Estimates for ideal, clean interfaces

estimated r2SCAN+rVV10 gives Al(111) on TaN(10-10) [P-62m] an interface separation energy of 3.33 J/m2.
estimated r2SCAN+rVV10 gives P63/mmc Tb(0001) on P-3m1 Pr2O3(01-11) (remark: this method failed a lab check: work of separation) an interface separation energy of 1.76 J/m2.
estimated r2SCAN+rVV10 predicts that the Mg(0001)/TaN(001) (rock salt structure) interface (remark: this method has passed no lab check, and failed one on pairs that react) has a work of interfacial separation per unit area of 1.39 J/m2.
estimated r2SCAN+rVV10 gives ErAs(100) on SiGe(110) (remark: this method failed a lab check: work of separation) an interface separation energy of 1.19 J/m2.
estimated r2SCAN+rVV10 gives HfRu(110) on Ag2F(01-11) an interface separation energy of 2.74 J/m2.
estimated r2SCAN+rVV10 gives TiN(100) on Ba3SnO(110) an interface separation energy of 0.63 J/m2.
estimated r2SCAN+rVV10 predicts that P6/mmm ScB2(0001) on Pm-3n V3Ge(111) has an interface separation energy of 5.64 J/m2.
estimated r2SCAN+rVV10 predicts that the W(110)/Zr-terminated SrZrO3(010) (orthorhombic perovskite type) interface (remark: this method failed a lab check: a work of adhesion's change between two substrates) has a work of interfacial separation per unit area of 1.86 J/m2.
estimated r2SCAN+rVV10 gives LaSe(100) on CaBr2(010) (remark: this method failed a lab check: work of separation) an interface separation energy of 0.54 J/m2.
estimated r2SCAN+rVV10 predicts that TeO2(110) on BaTe3(100) has an interface separation energy of 0.53 J/m2.
estimated r2SCAN+rVV10 gives PtCoO2(01-12) on β-Co(100) an interface separation energy of 3.22 J/m2.
estimated r2SCAN+rVV10 gives Th(100) on TmAu(111) an interface separation energy of 2.4 J/m2.
estimated r2SCAN+rVV10 predicts that Ga4GeO8(20-1) on BaI2(001) has an interface separation energy of 0.42 J/m2.
estimated r2SCAN+rVV10 predicts that YbSi2(11-20) on Ba2NF(01-12) (remark: this method failed a lab check: work of separation) has an interface separation energy of 0.56 J/m2.
estimated r2SCAN+rVV10 predicts that IrGe(011) on TaB(111) has an interface separation energy of 3.77 J/m2.
estimated r2SCAN+rVV10 gives the Hf(0001)/Pb-terminated PbTiO3(100) (tetragonal perovskite type) interface (remark: this method failed a lab check: a work of adhesion's change between two substrates) a work of interfacial separation per unit area of 1.82 J/m2.
estimated r2SCAN+rVV10 predicts that C2/m Sr2Ru3O10(100) on I4/mmm In(110) has an interface separation energy of 1.61 J/m2.
estimated r2SCAN+rVV10 gives BaBr2(001) on Ba2ZnN2(001) an interface separation energy of 0.58 J/m2.
estimated r2SCAN+rVV10 predicts that Cu2SiSe3(010) on CuGaS2(110) has an interface separation energy of 1.17 J/m2.
estimated r2SCAN+rVV10 predicts that RuAl(110) on WO3(−101) (monoclinic tungsten trioxide structure) (remark: this method failed a lab check: a work of adhesion's change between two substrates) has a work of interfacial separation per unit area of 1.1 J/m2.
estimated r2SCAN+rVV10 predicts that AuZn(100) on Bi(0001) has an interface separation energy of 0.97 J/m2.
estimated r2SCAN+rVV10 predicts that Mo5Si3(110) on monoclinic HfO2(10-1) (remark: this method failed a lab check: work of separation) has an interface separation energy of 1.64 J/m2.
estimated r2SCAN+rVV10 predicts that SnS2(0001) on YNiSb(110) has an interface separation energy of 1.25 J/m2.
estimated r2SCAN+rVV10 gives Rh(111) on Pt2Si(100) an interface separation energy of 4 J/m2.
estimated r2SCAN+rVV10 predicts that SrMg2Sb2(0001) on Mg3Sb2(10-11) has an interface separation energy of 0.94 J/m2.
estimated r2SCAN+rVV10 predicts that C2/m CuAl(10-1) on P4/nmm Bi2OS2(001) (remark: this method failed a lab check: work of separation) has an interface separation energy of 0.97 J/m2.
estimated r2SCAN+rVV10 gives Y(0001) on Si2N2O(010) (sinoite structure) (remark: this method failed its lab check) a work of interfacial separation per unit area of 2.87 J/m2.
estimated r2SCAN+rVV10 predicts that BaCl2(100) on cubic GaN(100) has an interface separation energy of 1.6 J/m2.
estimated r2SCAN+rVV10 predicts that PtSn2(110) on ThIr5(0001) has an interface separation energy of 3.28 J/m2.
estimated r2SCAN+rVV10 predicts that the Pb(111)/HfC(001) (rock salt type) interface (remark: this method has passed no lab check, and failed one on pairs that react) has a work of interfacial separation per unit area of 1.42 J/m2.
estimated r2SCAN+rVV10 predicts that I4/mmm MoSi2(101) on Pm-3m CsPbBr3(100) (remark: this method failed a lab check: work of separation) has an interface separation energy of 0.72 J/m2.
estimated r2SCAN+rVV10 predicts that Ni3C(10-14) on ScSi(010) has an interface separation energy of 3.98 J/m2.